Surrogate-model predictions

compound  functional  remark  work of separation [J/m²]
CdS(110) [F4̄3m] deposited on Bi₂GeO₅(100) [Cmc2₁]  ML-estimated r2SCAN+rVV10  -  0.63
IrO₂(110) [P4₂/mnm] deposited on Li₂AgSb(110) [F4̄3m]  ML-estimated r2SCAN+rVV10  this method failed a lab check: work of separation  2.55